amorphous Y₄₇Sn₉Se₄₄ | ML-DFT-r2SCAN (remark: a learned potential made the glass) | DC dielectric constant 19.5
amorphous Zn70Si13Sn9Al8 oxide | ML-DFT-r2SCAN (remark: a learned potential made the glass) | DC dielectric constant 11.3